Estimates for ideal, clean interfaces

With ML-r2SCAN+rVV10, we obtain for CaSnO3(10-14) (R-3) covered by AlGaAs2(112) (P-4m2) [zincblende (110)] a separation work of 1.6 J/m2. Calculations on Pm-3m VRh3(111) on Pm-3m Sc3InN(111) with ML-r2SCAN+rVV10 yield a separation work of 4.3 J/m2. Calculations on Na(100) (Im-3m) covered by Cu(110) (Fm-3m) with ML-r2SCAN+rVV10 yield a separation work of 1.3 J/m2. Calculations on AlN(0001)B (P6_3mc) covered by KCl(100) (Fm-3m) with ML-r2SCAN+rVV10 yield a separation work of 0.9 J/m2. Calculations on Ti3AlC2(0001) (P6_3/mmc) covered by TaSi2(0001) (P6_422) with ML-r2SCAN+rVV10 yield a separation work of 4.8 J/m2. With ML-r2SCAN+rVV10, we obtain for YMg(100) (Pm-3m) covered by Bi(0001) (R-3m) a separation work of 1.8 J/m2. Calculations on Cd(10-10) (P6_3/mmc) covered by TaB2(10-11) (P6/mmm) with ML-r2SCAN+rVV10 yield a separation work of 1.6 J/m2. Calculations on In(101) deposited on Sc2Si2O7(110) with ML-r2SCAN+rVV10 (remark: this method failed a lab check: a work of adhesion's change between two substrates) yield an ideal work of separation (W_sep) of 0.4 J/m2. With ML-r2SCAN+rVV10, we obtain for Cu2CdGeTe4(001) (I-42m) covered by Ca4Al6O13(100) (I-43m) a separation work of 0.5 J/m2. With ML-r2SCAN+rVV10, we obtain for HfW2(110) (Fd-3m) covered by NiGe(101) (Pnma) a separation work of 4.4 J/m2. Calculations on La2Si2O7(001) (P2_1/c) covered by TiB2(0001) (P6/mmm) with ML-r2SCAN+rVV10 (remark: this method failed a lab check: work of separation) yield a separation work of 1.8 J/m2. With ML-r2SCAN+rVV10, we obtain for Al2O3(11-23) (R-3c) covered by KHoS2(10-11) (R-3m) a separation work of 1 J/m2. With ML-r2SCAN+rVV10, we obtain for I-42d MgSiAs2(101) on Fm-3m LiI(100) a separation work of 0.3 J/m2. With ML-r2SCAN+rVV10, we obtain for Pd3Sn(111) (Pm-3m) covered by Mo3Ge(110) (Pm-3n) a separation work of 3.7 J/m2. With ML-r2SCAN+rVV10, we obtain for CrB4(001) (Pnnm) covered by MoO2(10-1) (P2_1/c) a separation work of 3.2 J/m2. Calculations on CaMg2Sb2(10-11) (P-3m1) covered by RuB2(001) (Pmmn) with ML-r2SCAN+rVV10 (remark: this method failed a lab check: work of separation) yield a separation work of 2 J/m2.